Estimates from a network trained on simulations for real and hypothetical materials (not calculations).

With ML-r2SCAN+rVV10, we obtain for amorphous (Al2O3)0.835(SrO)0.092(ZrO2)0.073 (remark: a learned potential made the glass) an elastic modulus of 148 GPa.
With ML-DFT-HSE06, we obtain for BeH6Se2Br6 (P1) an estimated electronic band gap of 3.87 eV.
Calculations on amorphous B39Si37Zr24 oxynitride with 14% N with ML-DFT-r2SCAN (remark: a learned potential made the glass) yield an ε(0) of 7.34.
With ML-DFT-HSE06, we obtain for ordered LiGaTe0.5Se1.5 (P2_1) a static k value of 8.0.